Estimated by a model fitted to DFT

Sr2GeSe4(100) (Ama2)/GaPO4(10-10) (P3121) interface by estimated r²SCAN+rVV10 → work of interfacial separation 0.8 J m-2
Cm InGa3N4(010) [wurtzite (11-20)] on I-4 ZnAl2Se4(100) by estimated r²SCAN+rVV10 → work of interfacial separation 0.6 J m-2